The following values are all machine-learning estimates of the named functional's results, rather than calculations or measurements. Some random noise has been added.

The predicted impurity-modified work of separation for the In(101)/N-terminated tungsten carbide-type TaN(0001) stack with an amount of C equivalent to 1.29 ML between the layers (remark: not checked against measurements), using ML-predicted r2SCAN, is 0.7 J m-2.
The short answer is that the ML-predicted r2SCAN relaxed separation energy per unit area for an interface holding an amount of F equivalent to 0.90 ML between Cu(111) and Sr2TiO4(001) (remark: not checked against measurements) is about 1.0 J m-2.
Checked the ML-predicted r2SCAN work of separation (relaxed separated slabs minus the joined interface, per unit area, with the impurity on its preferred side) for Ta(110)/C54-type TiSi2(010) with Cl at an areal density of 10.3 nm^-2 between film and substrate (remark: not checked against measurements) and got 0.0 J m-2.
System: the Sb(0001)-on-NiGe(011) interface carrying 13.3 atoms/nm² of Cl (remark: this method has passed no lab check, and failed one on pairs that react); functional: ML-predicted r²SCAN+rVV10; relaxed work of adhesion: 0.87 J m-2.
The ML-predicted r²SCAN+rVV10 prediction for the relaxed work of separation (cost per unit area of detaching the film, with the impurity on the more favourable face) of Au(111) bonded to MoN-terminated MoN(11-20) with 9.9 atoms of Zr per square nanometre in between (remark: this method has passed no lab check, and failed one on pairs that react) is 4.0 J m-2.
For a film of Sb(0001) on NiSi(111) with an amount of Cl equivalent to 1.14 ML at the interface (remark: this method has passed no lab check, and failed one on pairs that react), the relaxed separation work (lower of the values for leaving the impurity on the film or on the substrate) at the ML-predicted r²SCAN+rVV10 level of theory is 0.5 J m-2.
